crystal	symmetry	theory	optical anisotropy Δn in the long-wavelength limit
MgPtMn3O8	Cm	ML-r2SCAN+U shifted to the HSE06 gap	0.22
Po3C8Se3Cl8	I4_1/a, tetragonal	ML-r2SCAN+rVV10 shifted to the HSE06 gap	0.24
Ba5Bi3F	I4/mcm, tetragonal	ML-r2SCAN+rVV10 shifted to the HSE06 gap	0.16
Tl4SnS4	Pnma, orthorhombic	ML-r2SCAN shifted to the HSE06 gap	0.07
ordered Si2Sn0.25Ge0.75N4	P1, triclinic	ML-r2SCAN shifted to the HSE06 gap	0.03
Cs2AsOF5	I4mm, tetragonal	ML-r2SCAN shifted to the HSE06 gap	0.022
C8H6N2	P212121	ML-r2SCAN+rVV10 shifted to the HSE06 gap	0.4
Li4LaY7Ag4Te16	P21	ML-r2SCAN+rVV10 shifted to the HSE06 gap	0.04
Y2NiSiO6	P-1, triclinic	ML-r2SCAN+U shifted to the HSE06 gap	0.04
RaZnBe2F8	C2/m, monoclinic	ML-r2SCAN shifted to the HSE06 gap	0.009
Rb3CaMn2Br9	P-3m1, trigonal	ML-r2SCAN+U+rVV10 shifted to the HSE06 gap	0.004
MnMoF6	P-31c, trigonal	ML-r2SCAN+U shifted to the HSE06 gap	0.021
RbCs2PtO4	I-4m2, tetragonal	ML-r2SCAN shifted to the HSE06 gap	0.4
Li4MgCd6W2N10	P-1	ML-r2SCAN shifted to the HSE06 gap	0.10
Sr2Y6Cu3IrO16	C2/m, monoclinic	ML-r2SCAN shifted to the HSE06 gap	0.27
NaLiCeBr6	P-31c, trigonal	ML-r2SCAN+rVV10 shifted to the HSE06 gap	0.024